Rough figures, taken from calculations and perturbed at random

1. monoclinic HfO2 (P21/c), S on O's site next to interstitial O: approximate HSE06 (remark: S_O–O_i(+4) has rearranged away from the named sites; S_O–O_i(+2) has rearranged away from the named sites) transition level below conduction band (+4/+2) 4.71 eV
2. zinc-blende Si0.5Ge0.5, pair made of a Ge vacancy defect and B replacing Ge, chemically ordered alloy: approximate HSE06 (remark: B_Ge–v_Ge(+1) can rearrange into a lower defect; B_Ge–v_Ge(0) can rearrange into a lower defect; at or just beyond a band edge in HSE06) transition level below conduction band (+1/0) 0.84 eV